Estimated by a model fitted to DFT

{"compound": "m-ZrO2", "system": "Y_Zr substitutional defect with the Cu_i defect as its nearest neighbour", "method": "surrogate HSE06", "association energy for Y_Zr(-1) + Cu_i(-1) → Y_Zr–Cu_i(-2) [eV]": 0.05}
{"compound": "ZrSiO4", "space_group": "I41/amd", "system": "N at a site normally held by O and Sn at a site normally held by Zr side by side", "method": "ML-estimated HSE06", "binding energy (positive if they attract) (N_O(+3) + Sn_Zr(0) → N_O–Sn_Zr(+3)) [eV]": 0.76}
{"compound": "diamond cubic Si", "system": "Co_i-Na_i pair", "method": "estimated HSE06", "pair binding energy (Co_i(0) + Na_i(+1) + e⁻ → Co_i–Na_i(0)) [eV]": 0.23}
{"compound": "diamond-cubic Ge", "space_group": "Fd-3m", "system": "In on Ge's site next to vanadium (V, which isn't a vacancy) on Ge's site", "method": "ML-HSE06", "pairing energy (energy cost of separating the pair) for (In_Ge–vanadium_Ge)[0] from In_Ge[-1] + vanadium_Ge[+1] [eV]": 0.65}
{"compound": "hexagonal La2O3", "space_group": "P-3m1", "system": "P_La-Si_La pair", "method": "ML-estimated HSE06", "binding energy for all-neutral constituents [eV]": 0.88}
{"compound": "zinc-blende SiC", "system": "Ca at a site normally held by C next to Sc at a site normally held by Si", "method": "estimated HSE06", "binding energy for E_F pinned at the conduction band's bottom [eV]": -0.16}
{"compound": "wurtzite AlN", "space_group": "P63mc", "system": "complex of an As_N substitution and an In_Al substitution", "method": "ML-estimated HSE06", "E_B (neutral) [eV]": -0.07}
{"compound": "beta-Si3N4", "space_group": "P63/m", "system": "oxygen replacing a nitrogen atom paired with a rhenium atom occupying a silicon site", "method": "ML-predicted HSE06", "stabilization energy of the pair in O_N(-1) + Re_Si(0) → O_N–Re_Si(-1) [eV]": 1.63}